Estimates from a network trained on simulations for real and hypothetical materials (not first-principles results).

We ran ML-r²SCAN on K3In6HgGeF27 (P4/mbm) (remark: without LO-TO splitting) and found that its highest phonon wavenumber at q = 0 (without LO–TO splitting) is 641 cm-1.

We ran ML-r²SCAN on crystalline Ti3HfC4 on top of amorphous Al2O3, with 2 interfacial O atoms per nm² (remark: a learned potential made the glass) and found that its ideal work of separation with unrelaxed surfaces is 3.38 J/m^2.

When the (11-23) surface of Ba4Ag3Si20 (R3c) is calculated with ML-r²SCAN, the surface formation energy is 0.89 J/m^2.

We ran ML-r2SCAN+rVV10 on RbK(NH2)2 (Pm) and found that its CBM effective mass is 0.46 m_e.